{"compound": "Hf6CN2", "space_group": "P42/mnm", "system": "(001) surface", "method": "ML-DFT-r2SCAN", "vacuum work function [eV]": 3.23}